# Properties predicted by machine learning for materials that may not exist (not simulated directly)

ML-r²SCAN+rVV10 gives R-3 ZnTiO3(0001) on P63mc ZnO(10-10) (remark: this method failed a lab check) a work of separation (WoS) of 1.61 J m-2. ML-r²SCAN+rVV10 gives the ZnAl₂S₄(110) [Fd3̄m]/InPO₄(001) [Cmcm] interface (remark: this method failed a lab check) a work of separation (WoS) of 1.07 J m-2. ML-r²SCAN+rVV10 gives the CaB₂O₄(101) [Pbcn]/Cu₂HgSiTe₄(001) [I4̄2m] interface (remark: this method failed a lab check) a work of separation (WoS) of 0.35 J m-2. ML-r²SCAN+rVV10 gives Pca21 ZrO2(210) on R3m RbIO3(11-20), fit 2 (remark: this method failed a lab check) a work of separation (WoS) of 0.99 J m-2. ML-r²SCAN+rVV10 gives the Ba₂PCl(101̄4) [R3̄m]/GaAs(100) [F4̄3m] interface, coincidence cell 2 (remark: this method failed a lab check) a work of separation (WoS) of 0.99 J m-2. ML-r²SCAN+rVV10 gives the Pd₂Si(101̄0) [P6̄2m]/BaO(100) [Fm3̄m] interface (remark: this method failed a lab check) a work of separation (WoS) of 1.27 J m-2. ML-r²SCAN+rVV10 gives Cmcm BaCu4S3(010) on Fm-3m K2PdCl6(100) (remark: this method failed a lab check) a work of separation (WoS) of 0.58 J m-2. ML-r²SCAN+rVV10 predicts that the YP(100) [Fm3̄m]/AlSb(111)B [F4̄3m] interface, coincidence cell 2 (remark: this method failed a lab check) has a work of separation (WoS) of 1.05 J m-2. ML-r²SCAN+rVV10 gives the Ba₃TiS₅(001) [I4/mcm]/CdO(100) [Fm3̄m] interface (remark: this method failed a lab check) a work of separation (WoS) of 0.78 J m-2. ML-r²SCAN+rVV10 gives the YSi₂(001) [I4₁/amd]/HfO₂(101) [P4₂/nmc] interface, coincidence cell 2 (remark: this method failed a lab check) a work of separation (WoS) of 0.92 J m-2. ML-r²SCAN+rVV10 gives F-43m BeTe(110) on P4/mmm NbIr(101) (remark: this method failed a lab check) a work of separation (WoS) of 1.91 J m-2. ML-r²SCAN+rVV10 predicts that the BaTe(100) [Fm3̄m]/ZrO₂(110) [Fm3̄m] interface, coincidence cell 3 (remark: this method failed a lab check) has a work of separation (WoS) of 0.73 J m-2. ML-r²SCAN+rVV10 gives the BaS(100) [Fm3̄m]/Li₂AgSb(110) [F4̄3m] interface, coincidence cell 3 (remark: this method failed a lab check) a work of separation (WoS) of 0.65 J m-2. ML-r²SCAN+rVV10 predicts that the CsCl(110) [Pm3̄m]/La₄Ti₃O₁₂(0001) [R3̄] interface (remark: this method failed a lab check) has a work of separation (WoS) of 0.66 J m-2. ML-r²SCAN+rVV10 predicts that the RuSb₂(110) [Pnnm]/MoSi₂(101) [I4/mmm] interface (remark: this method failed a lab check) has a work of separation (WoS) of 1.97 J m-2. ML-r²SCAN+rVV10 predicts that the AgCl(100) [Fm3̄m]/Cu(111) [Fm3̄m] interface (remark: this method failed a lab check) has a work of separation (WoS) of 1.30 J m-2. ML-r²SCAN+rVV10 predicts that the TaP(103) [I4₁md]/Si₃N₄(101̄0) [P6₃/m] interface (remark: this method failed a lab check) has a work of separation (WoS) of 1.88 J m-2. ML-r²SCAN+rVV10 gives the PrMg(100) [Pm3̄m]/SnO₂(100) [P4₂/mnm] interface, coincidence cell 2 (remark: this method failed a lab check) a work of separation (WoS) of 4.21 J m-2. ML-r²SCAN+rVV10 gives P21/m ZrTe3(001) on Ima2 Ba2In2O5(100) (remark: this method failed a lab check) a work of separation (WoS) of 0.92 J m-2. ML-r²SCAN+rVV10 gives the TiTc(100) [Pm3̄m]/Ga₂O₃(011̄2) [R3̄c] interface (remark: this method failed a lab check) a work of separation (WoS) of 3.09 J m-2. ML-r²SCAN+rVV10 predicts that the WN(0001) [P6̄m2]/CaMnO₃(100) [Pnma] interface (remark: this method failed a lab check) has a work of separation (WoS) of 4.47 J m-2. ML-r²SCAN+rVV10 predicts that the Nb₃Te(111) [Pm3̄n]/MnTiO₃(101̄4) [R3̄] interface (remark: this method failed a lab check) has a work of separation (WoS) of 2.26 J m-2. ML-r²SCAN+rVV10 gives the BaAu₂O₄(100) [I4₁/a]/MoSe₂(0001) [P6₃/mmc] interface (remark: this method failed a lab check) a work of separation (WoS) of 0.58 J m-2. ML-r²SCAN+rVV10 gives P42/mnm MgSb2O6(100) on Pnnm InS(100) (remark: this method failed a lab check) a work of separation (WoS) of 1.05 J m-2.